* graphite/ML BiOI: ML-r²SCAN+rVV10 unrelaxed work of separation 0.26 J/m²
* AuIn2(111)/ML GaS: ML-r²SCAN+rVV10 unrelaxed work of separation 0.28 J/m²
* TiN(110)/ML WSSe (S side down): ML-r²SCAN+rVV10 unrelaxed work of separation 1.18 J/m²
* Ru(0001)/ML α-In2Se3 (tetrahedral In down): ML-r²SCAN+rVV10 unrelaxed work of separation 2.20 J/m²
* Tl(10-10)/ML MoS2: ML-r²SCAN+rVV10 unrelaxed work of separation 0.45 J/m²
* Ag(100)/ML ZrS2: ML-r²SCAN+rVV10 unrelaxed work of separation 0.88 J/m²
* Os(10-10)/ML PtTe2: ML-r²SCAN+rVV10 unrelaxed work of separation 2.29 J/m²
* monolayer MoSi2N4 on Tl(10-10): ML-r²SCAN+rVV10 unrelaxed work of separation 0.30 J/m²
* monolayer HfS2 on In(101): ML-r²SCAN+rVV10 unrelaxed work of separation 0.50 J/m²
* VN(100)/ML MoS2: ML-r²SCAN+rVV10 unrelaxed work of separation 0.68 J/m²
* Bi(01-12)/ML ZrS2: ML-r²SCAN+rVV10 unrelaxed work of separation 0.38 J/m²
* graphite/ML WSSe (Se side down): ML-r²SCAN+rVV10 unrelaxed work of separation 0.33 J/m²